The numbers that follow are not calculations or measurements: all are machine-learned estimates of what the specified method would give. Some random noise has been added.

Note that the ML-HSE06 binding energy Eb (neutral pair from neutral constituents, energy released on pairing) for the Sb-W pair (Sb_Ge–W_i) in zinc-blende Si0.5Ge0.5 (long-range-ordered alloy) is 0.52 eV.
For the Os(0001)/RuSi(110) (caesium chloride type) stack with F at a coverage of 1/2 ML between the layers (remark: not checked against measurements), the ML-r2SCAN separation energy per unit area (after relaxation, impurity kept on the side that minimizes the energy) is 0.7 J/m^2.
With ML-r2SCAN, the energy of segregation (dopant at the optimal interface site minus dopant in the semiconductor) for substitutional N on the Si site at the Mo₂C (ζ-Fe2N type)/SiGe(100) interface (remark: an idealized interface) is -3.1 eV.
Q: What is the ML-HSE06 complex binding energy (neutral pair from neutral constituents, energy released on pairing) for the Zn_Si-Sc_Si complex in alpha-quartz SiO2? A: about 0.6 eV.
For reference, the ML-r2SCAN work of separation after relaxation for the Au(001)/IrO₂(100) (rutile type) interface with O at 0.90 monolayer coverage (remark: not checked against measurements) is 1.2 J/m^2.
When the interface between TiAl(101) and Ti-terminated Ti₅Si₃(10-11) (Mn5Si3 type) containing 10.7 F atoms per square nanometre (remark: not checked against measurements) is treated with ML-r2SCAN, the separation energy per unit area (after relaxation, impurity kept on the side that minimizes the energy) is 0.8 J/m^2.
Note on Ti at an interstitial site at the YGa₂ (relaxed from COD 1523117)/Si(111) interface (remark: an idealized interface): segregation energy (negative when the best interface site is more stable than a site inside the semiconductor) with ML-r2SCAN is about -0.7 eV.
If ML-HSE06 is used for H on Si's site next to interstitial vanadium in diamond cubic Si (Fd-3m), the resulting binding energy (isolated defects minus complex) for neutral defects is 2.8 eV.
For the Nb-Mo pair (Nb_Ge–Mo_i) in Ge, we find the ML-HSE06 E_bind (neutral pair from neutral constituents, positive if bound) to be 1.6 eV.
We report the ML-r2SCAN separation energy per unit area (after relaxation, impurity kept on the side that minimizes the energy) for Re(0001) on YVO₄(100) (zircon type) with 4.5e14 C atoms per square centimetre trapped beneath the film (remark: not checked against measurements) as 0.83 J/m^2.
